formula & symmetry & system & method & remark & valence band maximum below the vacuum level [eV] \\
\hline
PtGeSeS$_{2}$ (001) surface & C2/m & - & ML-DFT-r2SCAN & - & 6.0 \\
BiInO3 & Pnma & (001) surface & ML-DFT-r2SCAN & - & 5.6 \\
LiHoCdP2 & P2/m & (210) surface & ML-r2SCAN+rVV10 & 4f levels left out & 4.3 \\
BiCd$_{2}$AlO$_{6}$ (010) surface & P2$_{1}$/c & - & ML-r2SCAN+rVV10 & - & 6.7 \\
CoTi$_{2}$O$_{5}$ (20$\bar{1}$) surface & C2/c & - & ML-r2SCAN+U & - & 6.4 \\
ordered Cs$_{1.5}$Na$_{0.5}$Te (110) surface & Ibam & - & ML-DFT-r2SCAN & - & 3.0 \\
Y12Si5S28 & P3 & (10-10) surface & ML-r2SCAN+rVV10 & - & 5.7 \\
InGa$_{2}$Te$_{3}$ (20$\bar{1}$) surface & C2/m & - & ML-r2SCAN+rVV10 & - & 5.3 \\
Sr$_{2}$(CN$_{2}$)I$_{2}$ (11$\bar{1}$) surface & C2/m & - & ML-r2SCAN+rVV10 & - & 5.9 \\
CuHgInS3 & C2221 & (100) surface & ML-r2SCAN+rVV10 & - & 5.2 \\
KAc(SO4)2 & P-1 & (-112) surface & ML-DFT-r2SCAN & - & 7.3 \\
NaBi$_{2}$TaTe$_{2}$O$_{10}$ (100) surface & P$\bar{1}$ & - & ML-DFT-r2SCAN & - & 5.7 \\